About these data: all values are estimated by a machine-learned model of the named method and are neither calculated nor measured. Some random noise has been added.

The ML-estimated r²SCAN data give the relaxed film-substrate work of separation for Al₃Sc(111) on TiSi(001) (FeB structure) with C at 13.5 atoms per nm² trapped beneath the film (remark: not checked against measurements) as about 1.92 J/m^2.
We consider Mg(0001) on NbC(001) (rock salt structure) with 7.3 Cl atoms per square nanometre where the two meet (remark: this method has passed no lab check, and failed one on pairs that react), for which the ML-estimated r²SCAN+rVV10 relaxed separation work is 0.55 J/m^2.
System: a layer of Au(001) on a substrate of IrO₂(100) (rutile structure) with 5.9e14 atoms/cm² of F sandwiched between them (remark: this method has passed no lab check, and failed one on pairs that react); functional: ML-estimated r²SCAN+rVV10; relaxed separation energy per unit area: about 1.86 J/m^2.
The separation energy per unit area (after relaxation, impurity kept on the side that minimizes the energy) that ML-estimated r²SCAN assigns to the In(101)/Al₂O₃(100) (β-gallia structure) boundary decorated with 2.3e14 Cl atoms per square centimetre (remark: not checked against measurements) is 0.1 J/m^2.
The value we adopt for the ML-estimated r²SCAN relaxed adhesion energy (work per area to split the interface, minimized over which surface keeps the impurity) of Ta(110) on HfO₂(001) (baddeleyite structure) with a sheet density of 2.5e14 O atoms per cm² trapped beneath the film (remark: not checked against measurements) is 1.62 J/m^2.
According to ML-estimated r²SCAN, the relaxed work of separation for NiAl(110) on YF₃(010) (β-YF3 structure) with 2.4 F atoms per square nanometre trapped beneath the film (remark: not checked against measurements) equals 0.45 J/m^2.
